Machine-learning estimates, not calculations

formula; method; remark; work of separation [J/m2]
P63/mmc Be(10-11)/F-43m CdS(110); ML-predicted r2SCAN+rVV10; this method failed a lab check: work of separation; 1.32
P42/mnm CoF2(110)/P42/nmc HgI2(001); ML-predicted r2SCAN+rVV10; -; 0.24
P42/mnm MoO2(100)/R3m NiS(02-21); ML-predicted r2SCAN+rVV10; -; 0.74
I4/mmm ZrAl3(001)/Im-3m Mo(110); ML-predicted r2SCAN+rVV10; -; 4.28
Fm-3m LaSe(100) on P4/nmm LaSF(001); ML-predicted r2SCAN+rVV10; this method failed a lab check: work of separation; 0.74
Ta(110)/C49-type TiSi2(111); ML-predicted r2SCAN+rVV10; this method has passed no lab check, and failed one on pairs that react; 3.94
Pnma SrCaSi(100)/Fm-3m MgO(100); ML-predicted r2SCAN+rVV10; -; 0.39
Pm-3n Cr3Si(110)/F-43m GaAs(110); ML-predicted r2SCAN+rVV10; this method failed a lab check: work of separation; 3.32
I4/mcm Ta2Ni(211) on P63/mmc Pt2B(0001); ML-predicted r2SCAN+rVV10; -; 4.88
Im-3m Fe(110) on Fd-3m Ti2C(110); ML-predicted r2SCAN+rVV10; -; 3.65
P-6m2 MoC(11-20)/P4/mmm SrNb4O6(001); ML-predicted r2SCAN+rVV10; -; 1.8
Pm-3m NbIr3(100)/F-43m ScPdSb(100); ML-predicted r2SCAN+rVV10; this method failed a lab check: work of separation; 3.52
CuAu(101) on Si-ended CoSi(111) (FeSi structure); ML-predicted r2SCAN+rVV10; this method has passed no lab check, and failed one on pairs that react; 2.9
Im-3m K(110) on Fm-3m Al(110); ML-predicted r2SCAN+rVV10; -; 0.79
Pnma Cr3C2(100)/I4/mmm TiH2(101); ML-predicted r2SCAN+rVV10; -; 3.4
I4/mmm HfH2(112)/Fd-3m Si(110); ML-predicted r2SCAN+rVV10; this method failed a lab check: work of separation; 2.58